Surrogate-model predictions

Formula, Space group, Case, Functional, Result
Al2O3, -, "+2 state of interstitial Sn, corundum", surrogate HSE06, diffusion barrier 2.44 eV
β-Ga2O3, -, Nb_Ga with a neighbouring V_Ga [-2], ML-predicted r2SCAN, migration barrier 2.37 eV
SiC, P63mc, "O(C) diffusing via V(C), q = +1, 4H", ML-r2SCAN, kinetic barrier to long-range diffusion 3.75 eV
HfO2, Pca21, "Cu migration by the interstitial mechanism, polar orthorhombic, charge 0", surrogate HSE06, long-range migration barrier 1.27 eV
cadmium telluride, -, "migration of the vanadium interstitial, net charge 0", surrogate r2SCAN, migration barrier 0.76 eV
InP, -, "Cu on the In site paired with a In vacancy in charge state -5, zinc-blende", surrogate r2SCAN, energy barrier for diffusion (excluding formation) 1.8 eV
LiTaO3, -, "interstitially diffusing Sn, q = +4, rhombohedral", surrogate r2SCAN, migration energy 3.07 eV
ZrO2, P42/nmc, "interstitial Pt diffusion, tetragonal, charge +2", estimated r2SCAN, hopping barrier for long-range diffusion 2.24 eV
Si, -, "W(i) in charge state 0, diamond-cubic", estimated r2SCAN, migration barrier 2.12 eV
CaF2, Fm-3m, "Br(i) with charge +1, fluorite-type", estimated r2SCAN, migration barrier 1.12 eV
Cu2O, Pn-3m, "Ta in interstitial configuration carrying total charge +5, cuprite", estimated HSE06, activation energy for migration 1.29 eV
rock-salt TiC, -, Fe substituting C and migrating via a C vacancy, ML-estimated r2SCAN, energy barrier for diffusion (excluding formation) 4.83 eV